Neural-network predictions for possibly hypothetical materials:

1. CaHfO3/K0.5Na0.5Nb0.5Sb0.5O3 heterojunction, (001) orientation, at the in-plane lattice constant of BaSn0.5Ge0.5O3: an ML model of a dielectric-dependent hybrid + spin-orbit coupling (remark: this method failed a lab check) valence band discontinuity ΔE_v (positive if higher in CaHfO3) -0.06 eV
2. EuTa2S6 (No. 2), neutral S vacancy, S-rich conditions: ML-r2SCAN E_form 2.23 eV
3. K2LiZnBr5 (No. 36), (010) face: ML-r2SCAN+rVV10 γ_surf 0.24 J/m2
4. Ta2B deposited on 4H-SiC (0001): ML-r2SCAN specific interface energy γ_i 2.51 J/m2
5. In0.8125Al0.1875P/AlAs0.625P0.375 on GaP(001): ML-HSE06 + spin-orbit coupling (remark: this method failed a lab check) valence band discontinuity ΔE_v (positive if higher in In0.8125Al0.1875P) 0.29 eV
6. amorphous 73MgO-27TiO2 (mol%): ML-HSE06 (remark: a learned potential made the glass) predicted energy gap including band tails 4.44 eV
7. TlYO3 (No. 73), temperature: 300 K: ML-r2SCAN lattice contribution to thermal conductivity in the isotopically pure limit 5.1 W/(m K)
8. Ge (111) [Fd-3m] with a ScSb (100) [Fm-3m] overlayer, coincidence cell 3: ML-r2SCAN+rVV10 with HSE06 band edges (remark: this method failed a lab check) Schottky barrier Φ_n 0.57 eV
9. Ba4CaCdBiP2 (No. 129): ML-r2SCAN ρ(300 K) 99 μΩ·cm
10. CdC2N4H2 (No. 58): ML-r2SCAN hole effective mass 1.76 m_e
11. Ca2CuAu2 (No. 71), (112) face: ML-r2SCAN γ_surf 0.78 J/m2
12. Al2V4FeW (No. 12): ML-r2SCAN predicted E_gap 0.00 eV
13. La2Mo4Ir2O17 (No. 54), temperature: 300 K: ML-r2SCAN+U lattice contribution to thermal conductivity in the isotopically pure limit 2.00 W/(m K)
14. CuInS2 (110) [I-42d]/Gd2O3 (110) [Ia-3]: ML-r2SCAN+rVV10 with HSE06 band edges (remark: 4f levels left out) valence band discontinuity ΔE_v (positive if higher in CuInS2) 2.24 eV
15. MgGeAs2 (I-42d), S on As's site: ML-r2SCAN with HSE06 band edges (remark: further charges may be stable) acceptor level (0/−1) above E_v 1.13 eV
16. crystalline MoTaC2 electrode on SiO2: ML-r2SCAN (remark: a learned potential made the glass; this method failed a lab check) effective work function of the metal on the dielectric 4.11 eV